Estimates for ideal, clean interfaces

P6_3/mmc Tc(10-10) on top of R-3m Sr2NBr(10-14); ML-r2SCAN+rVV10 (remark: this method failed a lab check: work of separation); work of separation W_sep: 2.02 J/m²
Pm-3m RbMnF3(100) on top of P6_3/mmc AgAlO2(10-10); ML-r2SCAN+rVV10; work of separation W_sep: 0.72 J/m²
R-3c Ti2O3(01-12) on top of Pm-3m SrHg(111); ML-r2SCAN+rVV10; work of separation W_sep: 1.12 J/m²
Pm-3m VIr3(100) on top of P6_3mc BeO(10-10); ML-r2SCAN+rVV10 (remark: this method failed a lab check: work of separation); work of separation W_sep: 1.73 J/m²
Pnma TiSi(110) on top of F-43m YNiSb(110); ML-r2SCAN+rVV10 (remark: this method failed a lab check: work of separation); work of separation W_sep: 2.13 J/m²
Pm-3m NbRh3(100) on top of Cmcm ZrGe2(021); ML-r2SCAN+rVV10; work of separation W_sep: 3.75 J/m²
Fm-3m AgCl(100) on top of Fm-3m PbTe(110); ML-r2SCAN+rVV10; work of separation W_sep: 0.55 J/m²
P6/mmm YGa2(11-20) on top of Fm-3m K2SnCl6(111); ML-r2SCAN+rVV10 (remark: this method failed a lab check: work of separation); work of separation W_sep: 1.06 J/m²
Al(001)/BaSO4(100) (baryte type) interface; ML-r2SCAN+rVV10 (remark: this method failed a lab check: a work of adhesion's change between two substrates); work of separation W_sep: 0.52 J/m²
Pm-3n Nb3Sn(110) on Pnma TiSi(001); ML-r2SCAN+rVV10; work of separation W_sep: 4.14 J/m²
P6_3/mmc Pr(0001) on top of P6_3/mmc Dy(10-11); ML-r2SCAN+rVV10; work of separation W_sep: 2.2 J/m²
P6_3mc GaN(11-20) on top of P4_2/m La2Pd2O5(100); ML-r2SCAN+rVV10; work of separation W_sep: 1.44 J/m²
P6_3/mmc Ti3SiC2(0001) on top of P6_3/mmc Zr2InN(0001); ML-r2SCAN+rVV10; work of separation W_sep: 4.48 J/m²
Pbam Y4C5(110) on top of P2_1/c ZrO2(111); ML-r2SCAN+rVV10 (remark: this method failed a lab check: work of separation); work of separation W_sep: 1.66 J/m²
C2/m TiO(001) on top of P6_3/mmc Re(0001); ML-r2SCAN+rVV10; work of separation W_sep: 3.09 J/m²
Cmcm Fe3Al2Si4(010) on top of P6/mmm BaAg5(11-21); ML-r2SCAN+rVV10; work of separation W_sep: 1.98 J/m²